All values below are estimates from a machine-learned model of what the named method would give, not calculations or measurements. Some random noise has been added.

Our ML-estimated r²SCAN estimate of the segregation energy (final minus initial energy as the dopant leaves the semiconductor interior for the best interface site) for the Cu_i defect at the junction of a-Al₂Si₂O₇ and Ge(100) (remark: an idealized interface; a learned potential made the glass) is about -1.7 eV.
Question: For the Bi(0001)/NiGe(011) interface after the addition of an amount of S equivalent to 1.50 ML (remark: not checked against measurements), what is the film-substrate work of separation (including relaxation, with the impurity remaining on the surface where it is more stable) in ML-estimated r²SCAN? Answer: about 0.3 J m-2.
For an interface holding Cl at 0.83 monolayer coverage between Mo(110) and AlPO₄(101̄2) (remark: this method failed a lab check: a work of adhesion's change between two substrates), the ML-estimated r²SCAN+rVV10 relaxed work of separation (impurity left on the energetically preferred surface) is 0.7 J m-2.
If you need the binding energy (positive means attraction) for neutral pair from neutral constituents for a complex of a substitutional H impurity at the Si site and a substitutional Ta impurity at the Ge site in zinc-blende SiGe (ordered alloy), ML-estimated HSE gives 2.5 eV.
We report the ML-estimated r²SCAN relaxed work of separation (impurity left on the energetically preferred surface) for the Pd(111)-on-rutile-structured TiO₂(101) interface carrying 8.0 atoms/nm² of Cl (remark: not checked against measurements) as 0.2 J m-2.
At the ML-estimated r²SCAN level, the work of separation after relaxation for an interface holding S at a coverage of 1.57 ML between Bi(0001) and B-terminated W₂B(001) (remark: not checked against measurements) is about 0.2 J m-2.
For an interstitial Na atom at the interface between HfGe₂ (C49) and Si(100) (remark: an idealized interface), the dopant segregation energy expected from ML-estimated r²SCAN is -1.3 eV.
The energy of segregation (dopant at the optimal interface site minus dopant in the semiconductor) for an interstitial S atom at the interface of Si(111) with an overlayer of ZrGe (remark: an idealized interface), according to ML-estimated r²SCAN, is -2.0 eV.
For a complex of carbon on a lattice site and a zirconium interstitial defect in Ge, we find the ML-estimated HSE binding energy of the complex (neutral defects, positive means attraction) to be about 0.9 eV.
For the binding energy (positive if they attract) (between neutral defects) of the magnesium-manganese pair (MgSi–MnGe) in zinc-blende Si<sub>0.5</sub>Ge<sub>0.5</sub> (atomically ordered alloy), ML-estimated HSE yields 0.0 eV.
Next is a single Ni interstitial at the interface between K and SiGe(110) (remark: an idealized interface), where ML-estimated r²SCAN puts the dopant segregation energy (best interface site relative to the semiconductor interior, negative if the interface is preferred) at about -1.6 eV.
The ML-estimated r²SCAN data give the interfacial segregation energy (energy at the preferred interface site, taking the semiconductor interior as zero) for the Sb_Si substitutional defect at the interface that Si(111) forms with Sn (white tin) (remark: an idealized interface) as -0.8 eV.
We consider an overlayer of Al(111) on Li₂O(111) with 3.2 B atoms per square nanometre at the buried interface (remark: not checked against measurements), for which the ML-estimated r²SCAN relaxed film-substrate work of separation is 0.91 J m-2.
